Surrogate-model predictions

4H-SiC, substitutional Pd on the Si site neighboring substitutional vanadium on the Si site / surrogate hybrid DFT (HSE06) (remark: shallow levels aren't counted) / transition level above valence band (0/-1) 1.34 eV